Source of all values: a machine-learned model estimating the named method's output, not calculations or measurements. Some random noise has been added.

For an extra tantalum atom between lattice sites where ScNi meets Si (100) (remark: an idealized interface), ML-r²SCAN gives the interfacial dopant segregation energy as -2.2 eV.
Based on ML-r²SCAN, the energy of segregation (dopant at the optimal interface site minus dopant in the semiconductor) for an extra boron atom between lattice sites at the junction of CaGe and Ge (100) (remark: an idealized interface) is estimated at -1.8 eV.
Method: ML-r²SCAN; property: interfacial segregation energy; structure: boron at an interstitial site at the buried interface of Nb2AlC-covered Ge (110) (remark: an idealized interface); value: about -3.51 eV.
Checked the ML-r²SCAN segregation energy (minimum dopant energy over interface sites minus its energy within the semiconductor) for an extra sodium atom between lattice sites at the buried interface of Pt5Ga3-covered Si (100) (remark: an idealized interface) and got -1.8 eV.
In this work, the segregation energy (energy change on moving the dopant from inside the semiconductor to its most stable interface site) for the scandium interstitial at the buried interface of Pd-covered Si (110) (remark: an idealized interface) at the ML-r²SCAN level is about -2.7 eV.
Modelling an interface between Tm and SiGe (110) containing selenium at a site normally held by Si (remark: an idealized interface) with ML-r²SCAN, one finds that the minimum segregation energy (interface minus semiconductor interior, at the most favourable site) is -3.4 eV.
With ML-r²SCAN, the segregation energy (energy change on moving the dopant from inside the semiconductor to its most stable interface site) for BaGe on Si (111) with an interstitial chromium atom at the interface (remark: an idealized interface) is -0.6 eV.
Within ML-r²SCAN, the energy of segregation (dopant at the optimal interface site minus dopant in the semiconductor) for the ZrSi2/Ge (110) interface with a single aluminum atom replacing Ge (remark: an idealized interface) comes to -0.4 eV.
Entry for the iron interstitial placed at the RhBi (relaxed from COD 9008914)-on-Si (100) interface (remark: an idealized interface): ML-r²SCAN segregation energy (negative when the best interface site is more stable than a site inside the semiconductor) = about -1.8 eV.
We report the ML-r²SCAN segregation energy (minimum dopant energy over interface sites minus its energy within the semiconductor) for a single indium atom replacing Ge at an interface site in the amorphous TiZrO4/Ge (100) stack (remark: an idealized interface; a learned potential made the glass) as -0.48 eV.
For reference, the ML-r²SCAN bulk-to-interface transfer energy (dopant energy at the best interface site minus that in the semiconductor) for interstitial cobalt at the interface that Si (111) forms with Rh (remark: an idealized interface) is -1.5 eV.
If ML-r²SCAN is used for an extra sodium atom between lattice sites in the interfacial region of Ti2AlN/Si (100) (remark: an idealized interface), the resulting segregation energy is about -1.1 eV.
We consider a single bismuth atom replacing Ge placed at the Re-on-Ge (100) interface (remark: an idealized interface), for which the ML-r²SCAN solute segregation energy (energy with the dopant at its preferred interface site less that with it in the semiconductor) is about -1.05 eV.
For the boron interstitial at the interface of ScGe (CrB type) on Si (100) (remark: an idealized interface), the ML-r²SCAN interfacial segregation energy is -3.46 eV.
For a system consisting of bismuth on a host lattice site in the interfacial region of TiAl/SiGe (110) (remark: an idealized interface), the ML-r²SCAN segregation energy (energy change on moving the dopant from inside the semiconductor to its most stable interface site) is -1.6 eV.
Within ML-r²SCAN, the segregation energy (best interface site versus semiconductor bulk, negative values favour pile-up) for an extra chromium atom between lattice sites where amorphous TiZrO4 meets Ge (100) (remark: an idealized interface; a learned potential made the glass) comes to -1.8 eV.
ML-r²SCAN segregation energy (energy change on moving the dopant from inside the semiconductor to its most stable interface site) for Pd (fcc) on Si (100) with the As_Si substitutional defect at the interface (remark: an idealized interface): -0.8 eV.
